ML-r2SCAN predicts that Bi2 K2 O10 Ti3 (space group I4/mmm) has a me* in the ab plane of 0.41 m0.
ML-r2SCAN gives Al6 Ca3 Ni2 O24 Sn2 Y3 (space group P-4) a me* in the ab plane of 4.5 m0.
ML-r2SCAN gives Ba4 Cu2 Mo1 O12 W1 (space group P4/m) a me* in the ab plane of 1.58 m0.
ML-r2SCAN gives Mg1 Na2 O12 P4 (space group P4/nbm) a me* in the ab plane of 0.50 m0.
ML-r2SCAN+rVV10 gives Ba3 Cl8 Sn1 (space group I4/mmm) a me* in the ab plane of 0.78 m0.
ML-r2SCAN predicts that Na1 O2 Tl1 (space group R-3m) has a me* in the ab plane of 0.236 m0.
ML-r2SCAN predicts that Cl2 F5 K3 Zn2 (space group I4/mmm) has a me* in the ab plane of 0.50 m0.
ML-r2SCAN predicts that Lu3GaO6 (space group R-3) has a me* in the ab plane of 0.41 m0.
ML-r2SCAN+rVV10 gives BaSrCaBr6 (space group P-31c) a me* in the ab plane of 0.51 m0.
ML-r2SCAN gives F6 Pb1 Rb1 Y1 (space group P312) a me* in the ab plane of 0.90 m0.
ML-r2SCAN+rVV10 gives As2 F3 I6 K3 (space group P-3m1) a me* in the ab plane of 0.29 m0.
ML-r2SCAN gives Br1 Li10 N3 (space group P-6m2) a me* in the ab plane of 0.43 m0.
ML-r2SCAN+U gives In1 O6 Ta1 Ti1 (space group P312) a me* in the ab plane of 1.27 m0.
ML-r2SCAN gives Y2ReO5 (space group I4/m) a me* in the ab plane of 4.2 m0.
ML-r2SCAN gives Al2 Bi2 Sr1 (space group R-3m) a me* in the ab plane of 0.187 m0.
ML-r2SCAN+rVV10 predicts that Cl5 K2 O1 Re1 (space group I4mm) has a me* in the ab plane of 3.3 m0.